Estimates, from a fitted model

# ML-estimated static dielectric constant; ML-estimated bulk modulus [gigapascals]; ML-estimated formation energy [eV/atom]; ML-estimated atomic volume [Å³]
Ti2P4H2S15 = 9.0, 13, -0.57, 23
YbH6Cr = 13.5, 45, -0.22, 8.4
Ca2HfTiO6 = 69, 160, -3.56, 12.0
Gd6TeO12 = 16.5, 150, -3.37, 14.0
NbFe3Cu3AgO9 = 17.2, 140, -1.54, 12.0
Nd2Ti2SiO9 = 24.4, 150, -3.50, 12.2
K3LuAs2O8 = 9.4, 53, -2.33, 15.7
SbI3F6 = 6.0, 13, -1.56, 23
AgBS1.84W0.16O8 = 6.8, 35, -1.55, 12.6
Cd2P2H4O9 = 7.6, 54, -1.80, 10.6
TbNiO3 = 22.0, 180, -2.52, 10.6
H4IrAs4C4O2 = 6.4, 14, -0.10, 15.8
Na3GaB2O6 [P-1] = 8.0, 60, -2.42, 11.3
Sr3LaV3O12 = 11.0, 76, -3.08, 14.6
SrCdBr4 = 8.6, 24, -1.74, 32
Tl2WCl3.3O2.7 = 14.6, 23, -1.48, 22